{"compound": "UAcSr₂O₆", "space_group": "P2₁/c, #14", "method": "ML-r²SCAN+U", "formation energy [eV per atom]": -3.5}
{"compound": "glassy 76.1SiO₂-7.4B₂O₃-6.2La₂O₃-10.2GeO₂ (mol%)", "method": "ML-r²SCAN+rVV10", "remark": "a learned potential made the glass", "density [g/cm³]": 2.8}
{"compound": "AgIr₂Sc", "space_group": "P4/mmm, #123", "system": "Ag_Ir + Ir_Ag antisite pair, charge: 0", "method": "ML-DFT-r2SCAN", "energy to exchange two nearby atoms [eV]": -0.1}
{"compound": "Rh(100) contact to 1L PdS₂", "method": "ML-r²SCAN+rVV10 with HSE06 band edges", "remark": "this method failed a lab check", "electron barrier [eV]": 0.8}
{"compound": "glassy 32.4K₂O-52.9SiO₂-14.7Na₂O (mol%)", "method": "ML-DFT-r2SCAN", "remark": "a learned potential made the glass", "static dielectric constant": 6.9}
{"compound": "CaPtIn2", "space_group": "Cm", "system": "(110) surface", "method": "ML-DFT-r2SCAN", "surface energy [J/m²]": 0.9}
{"compound": "Mg2ReH6", "space_group": "R-3m", "method": "ML-DFT-r2SCAN", "estimated band gap [eV]": 0.1}
{"compound": "In₂Ca₃As₄", "space_group": "C2/c, #15", "system": "Ge atom occupying an In lattice site (Ge_In)", "method": "ML-r²SCAN with HSE06 band edges", "remark": "further charges may be stable", "transition level above valence band (+1/0) [eV]": 0.9}
{"compound": "Pb₁₅CaSe₁₆", "space_group": "Im3̄m, #229", "method": "ML-r²SCAN+rVV10", "hole mass [m_e]": 0.17}
{"compound": "Ni₄Al₁₆BeSr₃O₃₂", "space_group": "P1, #1", "method": "ML-r²SCAN, quasi-harmonic to first order", "mean linear thermal expansion at 300 K by r2SCAN [10⁻⁶/K]": 7}
{"compound": "amorphous In0.8Zn0.2O1.4 on 4H-SiC", "method": "ML-r²SCAN with hybrid band edges", "remark": "a learned potential made the glass; this method failed a lab check", "electron barrier [eV]": -1.8}
{"compound": "Zr₇Na₂N₁₀", "space_group": "P2₁/m, #11", "method": "ML-DFT-r2SCAN", "shear modulus [GPa]": 73}
{"compound": "MgCa₃O₄", "space_group": "C2/m, #12", "method": "ML-r²SCAN+U and HSE06", "electronic permittivity": 3.3}
{"compound": "Sr4Ta2O9", "space_group": "P63/m", "system": "Cu on O's site", "method": "ML-r²SCAN with HSE06 band edges", "remark": "further charges may be stable", "transition level above valence band (+1/0) [eV]": 3.6}
{"compound": "α-Ti₃SiC₂(0001)/rhombohedral CuGaO₂(011̄2) interface", "method": "ML-r²SCAN+rVV10 with HSE06 band edges", "remark": "this method failed a lab check", "electron barrier [eV]": 0.7}
{"compound": "CdDyCsSe₃", "space_group": "Cmcm, #63", "method": "ML-r²SCAN+rVV10", "remark": "without LO-TO splitting", "highest zone-center phonon frequency [cm⁻¹]": 209}
{"compound": "P4/mmm MnPt(110) on P63/mmc WSe2(0001)", "method": "ML-r²SCAN+rVV10", "remark": "this method failed a lab check", "work of separation [J/m²]": 1.0}
{"compound": "InₓGa₁₋ₓAs (x = 0.4375)/In₀.₀₆₂₅Al₀.₄₃₇₅Ga₀.₅As₀.₃₇₅P₀.₆₂₅ interface (substrate: Ge(110))", "method": "ML-HSE06 with spin–orbit coupling", "remark": "this method failed a lab check", "electron barrier from the first layer into the second [eV]": 0.5}
{"compound": "C(001) (diamond structure) with a Ga(010) overlayer", "method": "ML-r²SCAN+rVV10 with HSE06 band edges", "electron barrier [eV]": 4.4}
{"compound": "silver antimony sulfide", "space_group": "C2/c, #15", "method": "ML-DFT-r2SCAN", "remark": "without LO-TO splitting", "highest zone-center phonon frequency [cm⁻¹]": 336}
{"compound": "rhombohedral CuRhO₂(101̄4)/sulvanite-type Cu₃TaTe₄(110) heterojunction, lattice match 2", "method": "ML-r²SCAN+rVV10 with HSE06 band edges", "valence offset (film less substrate) [eV]": -0.5}
{"compound": "SnSc₂S₅", "space_group": "C2/m, #12", "system": "(101) surface", "method": "ML-DFT-r2SCAN", "ionization potential [eV]": 6.4}
{"compound": "CrMoN2", "space_group": "P-3m1", "system": "(10-10) surface", "method": "ML-DFT-r2SCAN", "work function [eV]": 4.7}
{"compound": "AlYEr", "space_group": "P6̄2m, #189", "method": "ML-DFT-r2SCAN", "resistivity at 300 K [μΩ cm]": 94}